Approximate values from a learned model for known or invented materials (not calculations):

[ML-HSE06] Na3ZnH5 [I4/mcm]: predicted band gap = 4.57 eV
[ML-HSE06] Au3InO4 [C2/m, #12]: predicted band gap = 0.71 eV
[ML-HSE06] Cs2LiYHF5 [P3m1, #156]: predicted band gap = 6.27 eV
[ML-HSEsol] LiMg26Te26At [F-43m, #216]: predicted band gap = 2.92 eV
[ML-HSE06] MgZr6Bi2 [P-62m, #189]: predicted band gap = 0.00 eV
[ML-G0W0 with spin-orbit coupling] Na2HgSiTe3S [Pmn2_1, #31]: predicted band gap = 1.97 eV
[ML-HSE06+D3] NaPaO3 [R-3, #148]: predicted band gap = 5.42 eV
[ML-HSE06] Cu2CdGeO4 [C2/c, #15]: predicted band gap = 1.64 eV
[ML-HSE06] Sr2BeRhO6 [P2_1/c, #14]: predicted band gap = 1.22 eV
[ML-HSE06] K3Na3LuBe3N5 [Ia-3, #206]: predicted band gap = 2.35 eV
[ML-HSE06] Ca2Gd2Sn2O [I4/mmm]: predicted band gap = 0.00 eV
[ML-HSE06] NiCr3(OH)6Cl2 [R-3m, #166]: predicted band gap = 3.75 eV